Rough figures, taken from calculations and perturbed at random

Compound; Symmetry; System; Method; Remark; Result
4H-SiC; P63mc; interstitial F; approximate HSE06 hybrid DFT; -; (+/−) thermodynamic transition level above the valence band edge 1.29 eV
diamond cubic silicon; Fd-3m; S on a lattice site complexed with Zn on a lattice site; approximate HSE06 hybrid DFT; -; Eb ((S(Si)-Zn(Si))• from S(Si)•• + Zn(Si)′, positive if bound) 2.19 eV
ordered Hf0.5Zr0.5O2; Pc; F on the O site complexed with a Zr vacancy, alloy in an ordered configuration; approximate HSE06 hybrid DFT; "F_O–v_Zr(+1) can rearrange into a lower defect; the host may rearrange around F_O–v_Zr(+1); the host may rearrange around F_O–v_Zr(0); F_O–v_Zr can rearrange into a lower defect"; (+/0) thermodynamic transition level above the valence band edge 1.02 eV